Machine-learning estimates, not calculations

surrogate r2SCAN+rVV10 predicts that NiAl (110)/BeO (11−20) (remark: this method failed a lab check: a work of adhesion's change between two substrates) has a work of separation of 0.5 J/m².

surrogate r2SCAN+rVV10 predicts that a W5Si3 (101)/LaRu2 (111) junction has a work of separation of 3.7 J/m².

surrogate r2SCAN+rVV10 gives a Mo5Si3 (100)/V (110) junction a work of separation of 5.1 J/m².

surrogate r2SCAN+rVV10 predicts that P63/mmc SrAgP(10-10) on Pnma MoO3(100) has a work of separation of 0.7 J/m².

surrogate r2SCAN+rVV10 gives Ni (111)/α-cristobalite-type SiO2 (111) (remark: this method failed a lab check: a work of adhesion's change between two substrates) a work of separation of 1 J/m².

surrogate r2SCAN+rVV10 gives Pmna PdP2O6(010) on Fmmm Rb2P3(111) a work of separation of 1.1 J/m².

surrogate r2SCAN+rVV10 gives a Cd (10-11)/NbSe2 (0001) junction a work of separation of 0.9 J/m².

surrogate r2SCAN+rVV10 predicts that Pm-3m Ti3AlC(110) on P4/mmm FePt(101) has a work of separation of 4.1 J/m².

surrogate r2SCAN+rVV10 predicts that a bcc W (100)/CoSn (10-10) junction has a work of separation of 4.2 J/m².

surrogate r2SCAN+rVV10 gives I4/mmm PbF4(001) on Fm-3m MgSe(100) a work of separation of 1.1 J/m².

surrogate r2SCAN+rVV10 gives a HfRu (100)/RbSmO2 (10-14) junction (remark: this method failed a lab check: work of separation) a work of separation of 1.4 J/m².

surrogate r2SCAN+rVV10 predicts that a Nd (0001)/LaSb (100) junction has a work of separation of 1.5 J/m².

surrogate r2SCAN+rVV10 predicts that a MoSi2 (110)/Ti2AlN (0001) junction has a work of separation of 5 J/m².

surrogate r2SCAN+rVV10 gives Sc (0001)/ZrC (001) (remark: this method has passed no lab check, and failed one on pairs that react) a work of separation of 2.9 J/m².

surrogate r2SCAN+rVV10 predicts that an YbIn (111)/fcc Co (111) junction has a work of separation of 2.8 J/m².

surrogate r2SCAN+rVV10 predicts that Fd-3m ZnAl2S4(100) on Fm-3m KCl(100) has a work of separation of 0.2 J/m².

surrogate r2SCAN+rVV10 gives an YF3 (010)/AgScO2 (01-12) junction a work of separation of 0.9 J/m².

surrogate r2SCAN+rVV10 gives a Cu2SnTe3 (101)/Nb3Te (111) junction a work of separation of 2.8 J/m².

surrogate r2SCAN+rVV10 predicts that a Bi2O3 (010)/CuInO2 (01-12) junction has a work of separation of 0.6 J/m².

surrogate r2SCAN+rVV10 gives a Ti2N (110)/Pr2O2Te (101) junction (remark: this method failed a lab check: work of separation) a work of separation of 2.1 J/m².

surrogate r2SCAN+rVV10 gives a CoSi2 (111)/Ta4AlC3 (0001) junction a work of separation of 4.4 J/m².

surrogate r2SCAN+rVV10 gives a TaB2 (10-11)/DyH2 (110) junction a work of separation of 1.9 J/m².

surrogate r2SCAN+rVV10 gives a Mo2N (101)/BaCu2O2 (100) junction (remark: this method failed a lab check: work of separation) a work of separation of 2.5 J/m².

surrogate r2SCAN+rVV10 gives F-43m ZnTe(110) on P63mc InN(11-20) a work of separation of 0.9 J/m².

surrogate r2SCAN+rVV10 gives a Te (10-10)/CrN (100) junction a work of separation of 0.6 J/m².

surrogate r2SCAN+rVV10 predicts that a SmSI (0001)/Ba3Nb2O8 (0001) junction has a work of separation of 0.3 J/m².

surrogate r2SCAN+rVV10 predicts that Cmmm Ta5B6(111) on P4/mmm TaRu(111) has a work of separation of 5 J/m².

surrogate r2SCAN+rVV10 predicts that a PrCd (100)/cubic TaN (100) junction has a work of separation of 2 J/m².

surrogate r2SCAN+rVV10 predicts that P6/mmm YB2(11-20) on P21/m Bi2In4S9(001) (remark: this method failed a lab check: work of separation) has a work of separation of 2.5 J/m².

surrogate r2SCAN+rVV10 gives La (001)/TiC (110) (remark: this method has passed no lab check, and failed one on pairs that react) a work of separation of 3.3 J/m².

surrogate r2SCAN+rVV10 gives P4/nmm WO3(001) on Fm-3m HfO2(110) a work of separation of 0.6 J/m².

surrogate r2SCAN+rVV10 predicts that Sb (0001)/ZrSi (210) (remark: this method has passed no lab check, and failed one on pairs that react) has a work of separation of 1.1 J/m².